Surrogate-model predictions

## monoclinic ZrO2, Ti–Cu complex (Ti_{Zr}–Cu_{i})
estimated DFT-HSE06 results
binding energy (positive if they attract) (Fermi level at the conduction band's bottom): 0.16 eV

## monoclinic HfZrO4 (No. 7), F–Na complex (F_{O}–Na_{i}), long-range-ordered alloy
ML-DFT-HSE06 results
binding energy (positive if they attract) (Fermi level at the conduction band's bottom): 0.78 eV

## monoclinic HfO2, C–Mo complex (C_{O}–Mo_{Hf})
ML-DFT-HSE06 results
binding energy (positive if they attract) (Fermi level at mid-gap): 2.33 eV

## 4H-SiC, Co–H complex (Co_{C}–H_{i})
surrogate DFT-HSE06 results
binding energy (positive if they attract) (between neutral defects): 2.47 eV

## alpha-Al2O3 (No. 167), N–Co complex (N_{O}–Co_{i})
ML-predicted DFT-HSE06 results
binding energy (positive if they attract) (N_O(+1) + Co_i(+2) → N_O–Co_i(+3)): 0.37 eV

## zinc-blende GaSb (No. 216), Hf–Si complex (Hf_{Ga}–Si_{Sb})
ML-predicted DFT-HSE06 results
binding energy (positive if they attract) (Hf_Ga(+1) + Si_Sb(-1) → Hf_Ga–Si_Sb(0)): 0.37 eV

## β-Ga2O3, Fe–Ni complex (Fe_{Ga}–Ni_{i})
surrogate DFT-HSE06 results
binding energy (positive if they attract) (Fe_Ga(0) + Ni_i(0) → Fe_Ga–Ni_i(0)): 0.43 eV

## zinc-blende GaP, Mg–Se complex (Mg_{Ga}–Se_{P})
surrogate DFT-HSE06 results
binding energy (positive if they attract) (Fermi level at the conduction band's bottom): 0.67 eV

## rutile SnO2 (No. 136), Si–Zr complex (Si_{O}–Zr_{Sn})
ML-predicted DFT-HSE06 results
binding energy (positive if they attract) (Fermi level at the conduction band's bottom): -0.13 eV

## B1 MgO, Al–Cl complex (Al_{Mg}–Cl_{i})
ML-DFT-HSE06 results
binding energy (positive if they attract) (Fermi level at the conduction band's bottom): 0.79 eV

## wurtzite BeO (No. 186), Ca–H complex (Ca_{Be}–H_{i})
ML-DFT-HSE06 results
binding energy (positive if they attract) (between neutral defects): 0.3 eV

## zinc-blende InP (F-43m), Cl on P's site next to Cl on P's site
estimated DFT-HSE06 results
binding energy (positive if they attract) (Fermi level at the valence band's top): -0.96 eV

## Si-I, Au–Pt complex (Au_{Si}–Pt_{Si})
ML-predicted DFT-HSE06 results
binding energy (positive if they attract) (Fermi level at the conduction band's bottom): 1.39 eV

## β-Si3N4, C–Sb complex (C_{Si}–Sb_{Si})
ML-predicted DFT-HSE06 results
binding energy (positive if they attract) (C_Si(0) + Sb_Si(+1) → C_Si–Sb_Si(+1)): 0.57 eV

## diamond-cubic Ge (Fd-3m), Al on Ge's site next to Te on Ge's site
estimated DFT-HSE06 results
binding energy (positive if they attract) (Fermi level at mid-gap): 0.84 eV

## 2H-AlN, vacancy–Ni complex (Va_{N}–Ni_{i})
ML-predicted DFT-HSE06 results
binding energy (positive if they attract) (v_N(0) + Ni_i(0) → v_N–Ni_i(0)): 1.63 eV

## zinc-blende CdTe (F-43m), P on Te's site next to Zn on Cd's site
estimated DFT-HSE06 results
binding energy (positive if they attract) (between neutral defects): 0.04 eV

## wurtzite GaN, Zn replacing Ga paired with vanadium at an interstitial site
ML-estimated DFT-HSE06 results
binding energy (positive if they attract) (Fermi level at the valence band's top): 1.77 eV

## BN (F-43m), Be on B's site next to Hf on B's site
ML-predicted DFT-HSE06 results
binding energy (positive if they attract) (between neutral defects): 5.86 eV

## rutile TiO2, Nb–Cl complex (Nb_{Ti}–Cl_{i})
estimated DFT-HSE06 results
binding energy (positive if they attract) (between neutral defects): 0.47 eV

## zinc-blende GaAs, Lu–vacancy complex (Lu_{Ga}–Va_{Ga})
ML-DFT-HSE06 results
binding energy (positive if they attract) (Lu_Ga(0) + v_Ga(-2) → Lu_Ga–v_Ga(-2)): 0.31 eV

## rhombohedral LaAlO3 (No. 167), Cl–Hf complex (Cl_{O}–Hf_{Al})
ML-estimated DFT-HSE06 results
binding energy (positive if they attract) (Cl_O(+1) + Hf_Al(+1) → Cl_O–Hf_Al(+2)): -0.15 eV

## wurtzite ZnO (P63mc), Be on Zn's site next to C on O's site
ML-estimated DFT-HSE06 results
binding energy (positive if they attract) (Be_Zn(+1) + C_O(+4) → Be_Zn–C_O(+5)): 1.43 eV

## α-quartz GeO2, F–Mn complex (F_{i}–Mn_{i})
ML-DFT-HSE06 results
binding energy (positive if they attract) (between neutral defects): 3.86 eV

## cubic BAs (F-43m), Si on As's site next to interstitial Ni
estimated DFT-HSE06 results
binding energy (positive if they attract) (Si_As(-1) + Ni_i(0) → Si_As–Ni_i(-1)): 0.17 eV

## 2H-MoS2, B–Zn complex (B_{Mo}–Zn_{Mo})
estimated DFT-HSE06 results
binding energy (positive if they attract) (B_Mo(0) + Zn_Mo(0) → B_Mo–Zn_Mo(0)): 0.92 eV

## C (Fd-3m), N on C's site next to Te on C's site
surrogate DFT-HSE06 results
binding energy (positive if they attract) (N_C(+1) + Te_C(+2) → N_C–Te_C(+3)): -1.69 eV

## CuAu-type InGaAs2, Ge–vacancy complex (Ge_{Ga}–Va_{Ga}), long-range-ordered alloy
surrogate DFT-HSE06 results
binding energy (positive if they attract) (between neutral defects): 0.98 eV

## c-In2O3, La–Sc complex (La_{In}–Sc_{In})
ML-DFT-HSE06 results
binding energy (positive if they attract) (Fermi level at the host's own trapped hole's level): 0.04 eV

## cubic ZnTe (No. 216), C–Cu complex (C_{Te}–Cu_{Zn})
ML-DFT-HSE06 results
binding energy (positive if they attract) (C_Te(-2) + Cu_Zn(0) → C_Te–Cu_Zn(-2)): 0.05 eV

## B3 AlAs, C–Ge complex (C_{As}–Ge_{Al})
surrogate DFT-HSE06 results
binding energy (positive if they attract) (between neutral defects): 2.57 eV

## ZrSiO4 (I41/amd), Fe on Zr's site next to Lu on Zr's site
estimated DFT-HSE06 results
binding energy (positive if they attract) (Fermi level at the valence band's top): 0.26 eV